# Machine-learning estimates for possibly hypothetical materials

ML-r²SCAN gives orthorhombic ZnBe$_2$Se$_3$ (Fdd2) (at 300 kelvin) an isotopically pure lattice thermal conductivity of 18.3 W/(m K).
ML-GGA-PBEsol predicts that Hf2Co5CuB8Ru2 (P-4m2) has a phonon-limited resistivity at 300 K of 35.7 μΩ cm.